Machine-learning estimates, not calculations

formula & space group & case & theory & remark & result \\
\hline
polar orthorhombic HfO2 & - & Lu on Hf's site next to Nb on Hf's site & surrogate HSE06 & shallow levels aren't counted & ε(-1/-2) − E_V 4.7 eV \\
β-SiC & - & Be atom occupying a Si site paired with an O_Si substitution & estimated HSE06 & shallow levels aren't counted & thermodynamic -1/-2 level above the valence band 2.18 eV \\
HfZrO4 & Pc & Zr vacancy beside a P_O substitution, an ordered alloy & ML-estimated HSE06 & shallow levels aren't counted & (+1/-1) level measured from the valence band maximum 2.68 eV \\